Estimates from a network trained on simulations for possibly hypothetical materials (not simulated directly).

[ML-HSE06 + spin-orbit coupling] Si0.5625Ge0.3125Sn0.125/Si0.21875Ge0.78125 on Si(001) (remark: this method failed a lab check): E_v(first layer) - E_v(second layer) = -0.07 eV
[ML-HSE06 + spin-orbit coupling] GaAs0.375Sb0.625/In0.8125Al0.1875As on InP(001) (remark: this method failed a lab check): E_v(first layer) - E_v(second layer) = 0.53 eV
[ML-HSE06 + spin-orbit coupling] AlSb/In0.25Al0.75As on In0.65Ga0.35As(001) (remark: this method failed a lab check): E_v(first layer) - E_v(second layer) = 0.70 eV
[ML-HSE06 + spin-orbit coupling] AlAs0.6875P0.3125/In0.875Al0.125P on GaAs(001) (remark: this method failed a lab check): E_v(first layer) - E_v(second layer) = -0.23 eV
[ML-HSE06 + spin-orbit coupling] In0.875Ga0.125As/In0.625Al0.375P on GaAs(001) (remark: this method failed a lab check): E_v(first layer) - E_v(second layer) = 0.90 eV
[ML-HSE06 + spin-orbit coupling] ZnTe0.5625Se0.4375/Hg0.125Zn0.3125Mg0.5625S0.125Se0.875, (001) orientation, at the in-plane lattice constant of InP (remark: this method failed a lab check): E_v(first layer) - E_v(second layer) = 0.98 eV
[ML-HSE06 + spin-orbit coupling] In0.5625Al0.4375As/Ga0.875Al0.125N, (0001) orientation, at the in-plane lattice constant of GaN (remark: this method failed a lab check): E_v(first layer) - E_v(second layer) = 1.05 eV
[ML-HSE06 + spin-orbit coupling] gallium nitride/In0.25Al0.125Ga0.625N, (0001) orientation, at the in-plane lattice constant of In0.375Ga0.625N (remark: this method failed a lab check): E_v(first layer) - E_v(second layer) = 0.03 eV
[ML-HSE06 + spin-orbit coupling] GaSb0.25As0.75/Al0.25Ga0.75As, (001) orientation, at the in-plane lattice constant of InAs (remark: this method failed a lab check): E_v(first layer) - E_v(second layer) = 0.24 eV
[ML-HSE06 + spin-orbit coupling] germanium/Al0.375Ga0.625As0.9375Sb0.0625, (110) orientation, at the in-plane lattice constant of Ge (remark: this method failed a lab check): E_v(first layer) - E_v(second layer) = 0.70 eV
[ML-HSE06 + spin-orbit coupling] gallium arsenide/Al0.4375In0.5625As, (110) orientation, at the in-plane lattice constant of GaAs (remark: this method failed a lab check): E_v(first layer) - E_v(second layer) = -0.02 eV
[ML-HSE06 + spin-orbit coupling] Ge0.53125Si0.46875/Si0.78125Ge0.15625Sn0.0625, (001) orientation, at the in-plane lattice constant of Si (remark: this method failed a lab check): E_v(first layer) - E_v(second layer) = 0.14 eV
[ML-HSE06 + spin-orbit coupling] Zn0.8125Cd0.1875S0.25Se0.75/ZnTe0.5625S0.4375, (001) orientation, at the in-plane lattice constant of GaP (remark: this method failed a lab check): E_v(first layer) - E_v(second layer) = -0.80 eV
[ML-HSE06 + spin-orbit coupling] In0.1875Al0.0625Ga0.75As/AlP0.1875As0.8125, (001) orientation, at the in-plane lattice constant of GaAs (remark: this method failed a lab check): E_v(first layer) - E_v(second layer) = 0.69 eV
[ML-HSE06 + spin-orbit coupling] In0.125Ga0.875P/Al0.875Ga0.125As on GaP0.875Sb0.125(001) (remark: this method failed a lab check): E_v(first layer) - E_v(second layer) = -0.09 eV
[ML-HSE06 + spin-orbit coupling] In0.0625Al0.4375Ga0.5As0.6875Sb0.3125/In0.75Ga0.25As0.625P0.375 on In0.25Al0.75As(001) (remark: this method failed a lab check): E_v(first layer) - E_v(second layer) = 0.22 eV
[ML-HSE06 + spin-orbit coupling] In0.1875Al0.1875Ga0.625As0.5Sb0.5/ZnSe0.8125Te0.1875 on GaAs(001) (remark: this method failed a lab check): E_v(first layer) - E_v(second layer) = 1.21 eV
[ML-HSE06 + spin-orbit coupling] Cd0.5625Mg0.4375S0.5Se0.5/Ga0.75Al0.25Sb, (110) orientation, at the in-plane lattice constant of InP (remark: this method failed a lab check): E_v(first layer) - E_v(second layer) = -2.28 eV
[ML-HSE06 + spin-orbit coupling] InAs0.75P0.0625Sb0.1875/Zn0.3125Cd0.1875Mg0.5Se0.75Te0.25 on ZnTe(001) (remark: this method failed a lab check): E_v(first layer) - E_v(second layer) = 1.05 eV
[ML-HSE06 + spin-orbit coupling] AlP0.4375As0.5625/In0.1875Ga0.8125As0.3125P0.375Sb0.3125, (110) orientation, at the in-plane lattice constant of In0.1875Ga0.8125P (remark: this method failed a lab check): E_v(first layer) - E_v(second layer) = -1.31 eV
[ML-HSE06 + spin-orbit coupling] cadmium telluride/Zn0.375Hg0.625Te, (110) orientation, at the in-plane lattice constant of MgSe0.1875Te0.8125 (remark: this method failed a lab check): E_v(first layer) - E_v(second layer) = -0.22 eV
[ML-HSE06 + spin-orbit coupling] ZnSe/In0.5Ga0.5P on GaAs(110) (remark: this method failed a lab check): E_v(first layer) - E_v(second layer) = -0.47 eV
[ML-HSE06 + spin-orbit coupling] CdSe/In0.4375Al0.1875Ga0.375As0.6875Sb0.3125 on InP(110) (remark: this method failed a lab check): E_v(first layer) - E_v(second layer) = -1.04 eV
[ML-HSE06 + spin-orbit coupling] zinc selenide/Zn0.5Hg0.5S, (001) orientation, at the in-plane lattice constant of ZnSe0.8125Te0.1875 (remark: this method failed a lab check): E_v(first layer) - E_v(second layer) = 0.24 eV